| Crystal | Space group | Case | Method | CBM depth below vacuum [eV] |
|---|---|---|---|---|
| (101)-oriented K<sub>2</sub>Mg<sub>2</sub>AsP surface | P4mm, No. 99 | from the bulk band edges | ML-r2SCAN+rVV10 | 1.19 |